Calculated results with some random noise added

1. bixbyite Y2O3, Hf replacing an Y atom beside Ca at an Y site: approximate HSE06 fixed-charge binding energy (q = +1) 0.24 eV
2. ferroelectric orthorhombic HfO2, complex of substitutional silicon on the hafnium sublattice and silicon at a hafnium site: approximate HSE06 transition level above valence band (+1/0) 0.83 eV
3. diamond cubic Si [Fd-3m], single Au atom replacing Si paired with Ga occupying one Si site at nearest-neighbour distance: approximate HSE06 binding energy (attraction positive) for Au_Si(0) + Ga_Si(-1) → Au_Si–Ga_Si(-1) 0.33 eV
4. corundum (Al2O3), Ge on the Al site beside Ca replacing an Al atom: approximate HSE06 position of the 0/-2 level above the VBM 5.98 eV
5. tetragonal SrTiO3, +4 state of the interstitial Zr atom: approximate r2SCAN energy barrier for diffusion (excluding formation) (in all three dimensions) 2.82 eV
6. BN, +4 state of Hf in interstitial configuration, zinc-blende: approximate r2SCAN hopping barrier for long-range diffusion (in all three dimensions) 4.28 eV
7. 4H-SiC, 1NN complex of an extra H atom between lattice sites with the Cl-on-C substitution: approximate HSE06 (remark: Cl_C–H_i(+4) may not be converged) (+4/+2) level measured from the valence band maximum -0.17 eV
8. Sc2O3 [Ia-3], interstitial iron diffusion, bixbyite, charge +1, unpaired electrons: 3: approximate r2SCAN long-range migration barrier (in all three dimensions) 1.57 eV